Estimates, from a fitted model

Columns: ML-estimated band gap [eV]; ML-estimated bulk modulus K [GPa]; ML-estimated formation enthalpy [eV/atom]; ML-estimated melting point [kelvins]
GaSb0.45As0.55 | 0.79 66 -0.31 1100
Ag$_2$ZrF$_2$(SO$_3$)$_2$ | 3.53 37.2 -1.82 790
ZnAl$_{0.84}$Ga$_{1.16}$O$_4$ (Fd$\bar{3}$m) | 5.28 196 -2.56 2100
Bi$_3$FO$_4$ | 2.95 51 -1.48 1100
Li$_2$Rh$_2$Se$_5$ | 0.69 60 -0.75 1200
Sr$_{0.06}$Pb$_{0.94}$CO$_3$ | 4.36 59 -1.50 1100
KInGe$_3$Se$_8$ | 2.16 22.6 -0.57 900
Li$_2$CsSbTe$_3$ | 1.33 13.6 -0.83 830